Predictions of a model fitted to DFT for possibly hypothetical materials (not simulated directly).

We ran ML-DFT-r2SCAN on amorphous Ta51Si49 oxynitride with 29% N (remark: a learned potential made the glass) and found that its formation energy is -2.28 eV/atom.

We ran ML-r²SCAN+rVV10 on a-Hf0.49Zr0.3Si0.21O2 (remark: a learned potential made the glass) and found that its formation energy is -3.53 eV/atom.

When PbSnO3/SrZr0.75Sn0.25O3 on LaAl0.25Sc0.75O3(001) is calculated with an ML model of a dielectric-dependent hybrid + spin-orbit coupling (remark: this method failed a lab check), the hole barrier from the first layer into the second is 1.09 eV.

When Y4TlTeO7F4 [R-3m] is calculated with ML-DFT-r2SCAN, the electron effective mass is 1.64 electron masses.

When the Ni(111)/ML antimonene contact is calculated with ML-r²SCAN+rVV10 with HSE06 band edges (remark: this method failed a lab check), the electron barrier is 0.89 eV.

We ran ML-r²SCAN with HSE06 band edges on Bi_S in GeSiS4 [I-4, No. 82] (at the defect's most favorable μ limit) (remark: further charges may be stable) and found that its formation energy with Fermi level in mid gap is 2.03 eV.

We ran ML-r²SCAN+rVV10 on monolayer PdSe2 on TaN(110) and found that its unrelaxed work of separation is 4.66 J/m².

When the (10-11) surface plane of Pb4Zr3SiS12 [R3m, No. 160] is calculated with ML-DFT-r2SCAN, the surface energy is 0.34 J/m².